Estimates for ideal, clean interfaces

With ML-predicted r2SCAN+rVV10, we obtain for P63/mmc WS2(0001) on Amm2 BaTiO3(100) a work of separation W_sep of 0.54 J/m2.
Calculations on rock-salt NbN(100)/tetragonal Fe2B(211) with ML-predicted r2SCAN+rVV10 yield a work of separation W_sep of 2.58 J/m2.
With ML-predicted r2SCAN+rVV10, we obtain for orthorhombic Ni3B(011)/cubic K2Pt(110) (remark: this method failed a lab check: work of separation) a work of separation W_sep of 1.96 J/m2.
Calculations on face-centered cubic Au(111)/B3 AlSb(100) with ML-predicted r2SCAN+rVV10 (remark: this method failed a lab check: work of separation) yield a work of separation W_sep of 1.71 J/m2.
Calculations on hexagonal CrSb(0001)/cubic YN(100) with ML-predicted r2SCAN+rVV10 (remark: this method failed a lab check: work of separation) yield a work of separation W_sep of 2 J/m2.
Calculations on body-centered cubic W(110)/cubic LaH2(110) with ML-predicted r2SCAN+rVV10 yield a work of separation W_sep of 1.91 J/m2.
With ML-predicted r2SCAN+rVV10, we obtain for cubic V3Si(111)/hexagonal Ti2GaC(0001) a work of separation W_sep of 3.96 J/m2.
Calculations on orthorhombic HfSi2(010)/hexagonal TaB2(0001) with ML-predicted r2SCAN+rVV10 yield a work of separation W_sep of 5.03 J/m2.
Calculations on orthorhombic YCrO3(100)/hexagonal BeO(10-10) with ML-predicted r2SCAN+rVV10 yield a work of separation W_sep of 1.18 J/m2.
Calculations on tetragonal W2B(001)/D03 Fe3Si(110) with ML-predicted r2SCAN+rVV10 yield a work of separation W_sep of 5.2 J/m2.
Calculations on Sr(001) on HfO2(210) (polar orthorhombic hafnia structure) with ML-predicted r2SCAN+rVV10 (remark: this method failed a lab check: a work of adhesion's change between two substrates) yield a work of separation W_sep of 1.39 J/m2.
Calculations on NaCl-type InTe(110)/B3 AlSb(110) with ML-predicted r2SCAN+rVV10 (remark: this method failed a lab check: work of separation) yield a work of separation W_sep of 0.91 J/m2.
With ML-predicted r2SCAN+rVV10, we obtain for cubic Cu3Au(111)/A15 Cr3Si(100) a work of separation W_sep of 3.4 J/m2.
With ML-predicted r2SCAN+rVV10, we obtain for C2/m CuAl(11-2) on P-6m2 LiPd(10-10) a work of separation W_sep of 3.22 J/m2.
Calculations on I4/m Hf5Te4(110) on Pnma MoO3(100) with ML-predicted r2SCAN+rVV10 (remark: this method failed a lab check: work of separation) yield a work of separation W_sep of 1.4 J/m2.
With ML-predicted r2SCAN+rVV10, we obtain for cubic K2Se(111)/cubic Mg2Sn(110) a work of separation W_sep of 0.4 J/m2.
Calculations on cubic CdS(100)/half-Heusler LiAlSi(100) with ML-predicted r2SCAN+rVV10 yield a work of separation W_sep of 2.19 J/m2.
Calculations on orthorhombic AlInN2(010) [wurtzite (10-10)]/cubic BP(111)B with ML-predicted r2SCAN+rVV10 yield a work of separation W_sep of 2.93 J/m2.
With ML-predicted r2SCAN+rVV10, we obtain for Li(110) on HfO2(100) (polar orthorhombic hafnia structure) (remark: this method failed a lab check: a work of adhesion's change between two substrates) a work of separation W_sep of 1.56 J/m2.
With ML-predicted r2SCAN+rVV10, we obtain for Pa-3 ZnSe2(100) on F-43m HfPdSn(100) a work of separation W_sep of 2.23 J/m2.
With ML-predicted r2SCAN+rVV10, we obtain for NaCl-type PaAs(100)/orthorhombic Cu3Ge(001) a work of separation W_sep of 2.08 J/m2.
Calculations on face-centered cubic Al(100)/orthorhombic TiSi(210) with ML-predicted r2SCAN+rVV10 yield a work of separation W_sep of 2.18 J/m2.
Calculations on tetragonal PdHg(101)/orthorhombic OsP2(001) with ML-predicted r2SCAN+rVV10 (remark: this method failed a lab check: work of separation) yield a work of separation W_sep of 2.43 J/m2.
With ML-predicted r2SCAN+rVV10, we obtain for cubic ScAl3(110)/zircon-type CaCrO4(101) (remark: this method failed a lab check: work of separation) a work of separation W_sep of 2.14 J/m2.